- magnesium metagermanate (space group C2/c), chromium at the magnesium position: ML-r²SCAN with HSE06 band edges (remark: further charges may be stable) trap level E_t − E_v (+/0) 3.7 eV
- LaMnNi2 (space group Cmcm): ML-r²SCAN ω_p 2.9 eV
- Zn3MgSnSe5 (space group Pmmn): ML-r²SCAN compression modulus 49 GPa
- amorphous SiO2/HfO2 with an oxide layer of 75% Nb and 25% La: ML-r²SCAN (remark: a learned potential made the glass; this method failed a lab check; the HfO2 is largely crystalline) ΔV_T -0.28 V
- amorphous Si31.1Sc4.2O56.9N7.8: ML-r²SCAN (remark: a learned potential made the glass) E_form -2.7 eV/atom
- Tm4AlInRh2 (space group C2), (4 0 -1) facet: ML-r²SCAN work function 3.5 eV
- Ba0.5Sr0.5Hf0.5Sn0.5O3/Ca0.5Pb0.5SnO3 heterojunction, coherently strained to (001)-oriented CaHfO3: an ML model of a dielectric-dependent hybrid+SOC (remark: this method failed a lab check) VBO (Ba0.5Sr0.5Hf0.5Sn0.5O3 − Ca0.5Pb0.5SnO3) -1.3 eV
- amorphous Zn63Sn32Cr5 oxide: ML-r²SCAN+rVV10 (remark: a learned potential made the glass) Young's modulus E 110 GPa